Machine-learning estimates, not calculations

Calculations on interstitial N in the first coordination shell of a single Re atom replacing Si in silicon with ML-HSE06 yield a pair binding energy at total charge +1 of 1.55 eV.
Calculations on the nearest-neighbour pair of a single Ni interstitial and one La atom in an interstitial position in hexagonal La2O3 (P-3m1) with surrogate HSE06 yield a reaction energy gain for La_i(+1) + Ni_i(0) → La_i–Ni_i(+1) of 0.51 eV.
Calculations on tungsten substituting for hafnium beside a tungsten atom occupying a hafnium site in monoclinic HfO2 (P21/c) with surrogate HSE06 (remark: shallow levels aren't counted) yield a transition level above valence band (+3/+2) of 2.56 eV.
With ML-HSE06, we obtain for Ba on Si's site next to Li on Si's site in beta-Si3N4 a binding energy (positive if they attract) (Ba_Si(-1) + Li_Si(-2) → Ba_Si–Li_Si(-3)) of 0.9 eV.
Calculations on Nb at a site normally held by In directly beside the Cl-on-O substitution in bixbyite In2O3 (Ia-3) with ML-HSE06 yield an energy gain upon Cl_O(+1) + Nb_In(+2) → Cl_O–Nb_In(+3) of -0.9 eV.
With ML-predicted r2SCAN, we obtain for Ru migration by the interstitial mechanism in MoS2 (P63/mmc) (bulk 2H, charge 0) a migration energy of 1.34 eV.
Calculations on the Be_Zr-V_O complex in Hf0.5Zr0.5O2 in hafnia's polar orthorhombic form, with Hf and Zr in alternate (001) planes with ML-HSE06 yield a defect-pair binding energy for Be_Zr(-2) + v_O(+2) → Be_Zr–v_O(0) of 2 eV.
Calculations on As_i in charge state +1 in CaF2 (fluorite-type) with ML-r2SCAN yield a migration enthalpy of 1.16 eV.
With ML-estimated HSE06, we obtain for Be on Si's site next to Mg on Si's site in quartz (SiO2) (P3221) a binding energy with pair and constituents neutral of 3 eV.
With surrogate HSE06, we obtain for a complex of fluorine on the oxygen site and an extra, interstitial oxygen atom in rock-salt MgO a binding energy when E_F lies at the valence band's top of -0.61 eV.
Calculations on the 0 state of vacancy-assisted Se on As sites (with V_As) in InGaAs2 (ordered zinc-blende) with ML-estimated r2SCAN yield an activation energy for migration of 2.5 eV.
Calculations on a P_Zr substitution paired with an Y_Zr substitution in monoclinic ZrO2 with ML-predicted HSE06 (remark: shallow levels aren't counted) yield a transition level above valence band (+1/0) of 0.67 eV.
With surrogate HSE06, we obtain for an empty C lattice site in the first coordination shell of substitutional Ga on the C site in 4H-SiC (remark: shallow levels aren't counted) a -1/-2 thermodynamic level (from VBM) of 3.09 eV.
With ML-estimated HSE06, we obtain for the nearest-neighbour pair of F occupying one O site and a single B atom replacing Zn in wurtzite ZnO (P63mc) a reaction energy gain for B_Zn(+1) + F_O(+1) → B_Zn–F_O(+2) of -0.25 eV.
Calculations on magnesium migration by the vacancy mechanism in ZnTe (F-43m) (zinc-blende, on Zn's site, paired with a vacancy of Zn, charge -2) with ML-predicted r2SCAN yield an activation energy for migration of 1.26 eV.
Calculations on a complex of a Cu interstitial and an O atom at an interstitial site in alpha-Al2O3 with ML-estimated HSE06 yield a binding energy for all-neutral constituents of 4.56 eV.
Calculations on C on O's site next to a vacancy of Be in wurtzite BeO with estimated HSE06 (remark: shallow levels aren't counted) yield a position of the +2/+1 level above the VBM of 2.7 eV.
Calculations on Y on Ga's site next to interstitial H in zinc-blende GaP (F-43m) with surrogate HSE06 yield an equilibrium binding energy at the valence band's top of 0.41 eV.
Calculations on Na on the Sn site paired with a Sn atom at an interstitial site in rutile SnO2 with surrogate HSE06 yield a Fermi-level-dependent binding energy at mid-gap of 4.99 eV.
Calculations on the first-neighbour pair formed by Li at an interstitial site and a single H interstitial in monoclinic Ga2O3 with ML-estimated HSE06 (remark: shallow levels aren't counted) yield a (+2/0) level measured from the valence band maximum of 4.06 eV.
With ML-estimated HSE06, we obtain for F on O's site next to P on Si's site in hafnon, HfSiO4 (remark: shallow levels aren't counted) a transition level above valence band (+2/0) of 4.36 eV.
With ML-estimated HSE06, we obtain for a nearest-neighbor pair of Si in place of one Ge atom and Al substituting for Ge in rutile GeO2 (P42/mnm) (remark: shallow levels aren't counted) a ε(0/-1) − E_V of 0.38 eV.
With ML-HSE06, we obtain for the Si_N-F_i complex in wurtzite GaN a binding energy (positive if they attract) (Si_N(+1) + F_i(+1) → Si_N–F_i(+2)) of 2.95 eV.
Calculations on Te on O's site next to a vacancy of In in InGaZnO4 (P2/m) (an ordered alloy) with ML-HSE06 yield a binding energy of the -1 complex of 3.97 eV.